These calculated values have been blurred a little, so none is exact

Within approximate HSE06 hybrid DFT, Fe on Ga's site next to Zr on Ga's site in beta-Ga2O3 (space group C2/m) is found to have a pairing energy ((Fe_Ga-Zr_Ga) (q = +1) formed from Fe_Ga (q = 0) + Zr_Ga (q = +1), positive if bound) of -0.02 eV.
Within approximate HSE06 hybrid DFT, an interstitial H atom paired with a substitutional Te impurity in Si is found to have a pairing energy ((Te_Si-H_i) (q = +1) formed from Te_Si (q = +2) + H_i (q = -1), positive if bound) of 2.03 eV.
S hopping between interstitial positions in α-quartz SiO2 (space group P3221) (2- charge state) was studied in approximate r2SCAN meta-GGA, where its migration energy (Em) parallel to [0 0 1] equals 0.54 eV.
Within approximate HSE06 hybrid DFT, an interstitial N atom paired with a native C interstitial in 4H-SiC (remark: N_i can rearrange into a lower defect) is found to have a pairing energy ((C_i-N_i) (q = +1) formed from C_i (q = +1) + N_i (q = 0), positive if bound) of 4.34 eV.
Within approximate HSE06 hybrid DFT, F on O's site next to S on O's site in monoclinic HfO2 (space group P21/c) (remark: F_O–S_O(+7) is lower with its parts further apart; F_O–S_O(+7) may not be converged; F_O–S_O(+5) may not be converged; a level of F_O–S_O may be missing) is found to have a (7+/5+) thermodynamic transition level above the valence band edge of 0.1 eV.
A La-for-Al substitution paired with a Ca-for-Al substitution in corundum (Al2O3) was studied in approximate HSE06 hybrid DFT (remark: the host may rearrange around Ca_Al–La_Al(+1)), where its (+/0) thermodynamic transition level above the valence band edge equals 0.77 eV.
The Al vacancy paired with a Hf-for-Al substitution in AlN was studied in approximate HSE06 hybrid DFT (remark: v_Al can rearrange into a lower defect), where its pairing energy ((Hf_Al-V_Al) (q = +1) formed from Hf_Al (q = +1) + V_Al (q = 0), positive if bound) equals 0.12 eV.
Within approximate HSE06 hybrid DFT, As on C's site next to S on C's site in C (space group Fd-3m) (remark: As_C–S_C(0) has rearranged away from the named sites; the host may rearrange around As_C–S_C(0)) is found to have a pairing energy ((As_C-S_C) (q = 0) formed from As_C (q = 0) + S_C (q = 0), positive if bound) of 2.74 eV.
A Si-for-In substitution paired with an Al-for-In substitution in c-In2O3 was studied in approximate HSE06 hybrid DFT, where its pairing energy ((Al_In-Si_In) (q = +2) formed from Al_In (q = +1) + Si_In (q = +1), positive if bound) equals 0.39 eV.
Within approximate HSE06 hybrid DFT, Mg on Ga's site next to P on N's site in wurtzite GaN (space group P63mc) (remark: Mg_Ga–P_N can rearrange into a lower defect) is found to have a pairing energy (n-type limit, EF = Ec, positive if bound) of -0.6 eV.
A gallium–arsenic divacancy in GaAs was studied in approximate HSE06 hybrid DFT (remark: v_As can rearrange into a lower defect; v_Ga can rearrange into a lower defect), where its pairing energy (EF = Ev + Eg/2, positive if bound) equals 2.04 eV.
Within approximate HSE06 hybrid DFT, a Sc-for-Hf substitution paired with a Ga-for-Hf substitution in ordered Hf0.5Zr0.5O2 (space group Pc) (ordered arrangement of the alloy atoms) (remark: Ga_Hf–Sc_Hf(-4) can rearrange into a lower defect; some electrons of Ga_Hf–Sc_Hf(-4) may be the host's own; the host may rearrange around Ga_Hf–Sc_Hf(-4); some electrons of Ga_Hf(-3) may be the host's own; the host may rearrange around Ga_Hf(-3)) is found to have a pairing energy ((Ga_Hf-Sc_Hf) (q = -4) formed from Ga_Hf (q = -3) + Sc_Hf (q = -1), positive if bound) of -0.04 eV.